formula & space group & system & method & remark & result \\
\hline
monoclinic CsSe3S3 & C2/c & - & ML-HSE06 & - & RI 2.31 \\
Sc2MgHf & R-3m & - & ML-r²SCAN & - & density of states at the Fermi energy including spin-orbit interaction 0.76 per eV per atom \\
hexagonal Mg5Hf & P-62m & - & ML-r²SCAN & - & ε2 at 3 eV excluding the intraband (Drude) term 10.6 \\
K2Mn3Te4 & Ibam & - & ML-r²SCAN+rVV10 & - & calculated density 4.36 g cm⁻³ \\
trigonal Mg3Al3NbSi2O14 & P321 & arsenic-for-aluminum substitution, Δμ at the growth limit of lowest defect ΔHf & ML-r²SCAN with HSE06 band edges & further charges may be stable & defect formation energy at the valence band maximum (q = +1) -1.71 eV \\
monoclinic La3IrSn3 & C2/m & - & ML-r²SCAN & - & reflectance at 450 nm 44.2 % \\
P212121 As2O5(100) on R-3m RbNdSe2(10-11) & - & - & ML-r²SCAN+rVV10 & - & shortest interfacial contact distance 2.20 Å \\
film of Ir (001) on Mo2C (101) (ζ-Fe2N type) & - & - & ML-r²SCAN+rVV10 & this method failed a lab check & adhesion work (no more than twice the surface energy of the metal) 5.1 J/m^2 \\